README: all listed values are machine-learned estimates of what the stated method would give and should not be cited as calculations or measurements. Some random noise has been added.

In this work, the pair stabilization energy (energy saved by combining two neutral defects into a neutral complex) for W at an interstitial site immediately neighbouring a single Sb atom replacing O in zircon, ZrSiO4 at the ML-HSE06 level is 4.00 eV.
Our ML-r2SCAN estimate of the energy of segregation (dopant at the optimal interface site minus dopant in the semiconductor) for Ge substituting for Si sitting between the amorphous HfTiO4 film and the Si(001) surface (remark: an idealized interface; a learned potential made the glass) is -0.1 eV.
If ML-r2SCAN is used for the Cu(111)-on-anti-rutile-type Ti2N(111) interface carrying 4.7 O atoms per square nanometre (remark: not checked against measurements), the resulting work of separation (relaxed, with the impurity staying on whichever surface gives the lower energy) is 1.04 J/m2.
Turning to a substitutional P atom at the interface between Pd5B2 and Si(001) (remark: an idealized interface), the ML-r2SCAN segregation energy (best interface site versus semiconductor bulk, negative values favour pile-up) amounts to -1.1 eV.
For the best-site segregation energy (interface minus semiconductor interior) of one Na atom in an interstitial position where W (bcc) meets SiGe(110) (remark: an idealized interface), ML-r2SCAN yields -1.3 eV.
We report the ML-r2SCAN+rVV10 relaxed work of separation (impurity left on the energetically preferred surface) for the Rh(001)/monazite-type LaPO4(010) boundary decorated with 10.4 atoms of S per square nanometre (remark: this method failed a lab check: a work of adhesion's change between two substrates) as about 0.5 J/m².
Turning to a pair of adjacent defects in monolayer MoSe2 comprising Mg occupying one Mo site and the Pd-on-Mo substitution, the ML-HSE06 pair dissociation energy (energy needed to split the neutral pair into isolated neutral defects) amounts to 1.1 eV.
Modelling one N atom in place of a host Si atom where VGe2 meets Si(111) (remark: an idealized interface) with ML-r2SCAN, one finds that the interface segregation energy (lowest-energy interface site minus semiconductor bulk site) is -2.5 eV.
We consider the Ta(110)/polar orthorhombic hafnia-type HfO2(110) stack with Cl at a dose of 6.8e14 cm^-2 between the layers (remark: this method failed a lab check: a work of adhesion's change between two substrates), for which the ML-r2SCAN+rVV10 work of separation is about 0.9 J/m².
